Learned estimates of DFT results:

formula; theory; valence band offset of the film with respect to the substrate [eV]
cubic Si(100) covered by cubic InAs(110), lattice match 2; ML-r²SCAN+rVV10 with HSE06 band edges; -0.11